Surrogate-model predictions

estimated HSE06 gives Al occupying one Si site adjacent to one Ag atom in place of a host Si atom in diamond cubic Si in Fd-3m a reaction energy gain for Ag_Si(0) + Al_Si(-1) → Ag_Si–Al_Si(-1) of 0.75 eV.
ML-estimated HSE06 gives a complex of a single W atom replacing Mo and a single Mn interstitial at nearest-neighbour separation in bulk 2H-MoS2 an energy released by the reaction W_Mo(0) + Mn_i(+1) → W_Mo–Mn_i(+1) of 0.06 eV.